Calculated results with some random noise added

approximate HSE06 run on α-Al2O3, Ca_{Al}–C_{O} complex (remark: the host may rearrange around C_O–Ca_Al(+2)) finished: (2+/+) charge transition level above the VBM = 2.13 eV